{"compound": "BaYGdO6", "space_group": "P-1", "method": "ML-r2SCAN meta-GGA", "estimated band gap [eV]": 3.62}
{"compound": "amorphous As8Ga7Sb74S11", "method": "ML-HSE06 hybrid DFT", "remark": "a learned potential made the glass", "estimated electronic band gap ignoring tail states [eV]": 1.28}